Estimates, from a fitted model

For AgCu3TiS4: ML-estimated energy gap ≈ 1.7 eV
For NaV5Cr4O19: ML-estimated energy gap ≈ 2.0 eV
For SnV$_4$O$_8$: ML-estimated energy gap ≈ 0.59 eV
For Rb4SnCl6 (R-3c): ML-estimated energy gap ≈ 3.6 eV
For orthorhombic Ba$_{0.81}$Sm$_{0.001}$Cl$_{1.189}$I (Pnma, #62): ML-estimated energy gap ≈ 5.4 eV
For Al$_{0.39}$Ag$_{1.61}$Se$_{2.5}$: ML-estimated energy gap ≈ 1.2 eV
For BiFe$_{0.95}$V$_{0.05}$O$_3$: ML-estimated energy gap ≈ 2.6 eV
For Pd$_2$W$_3$O$_8$: ML-estimated energy gap ≈ 1.7 eV